bilayer FeZr2N2Se2; ML-r2SCAN+rVV10 (remark: this method failed a lab check); ideal work of separation: 0.33 J/m²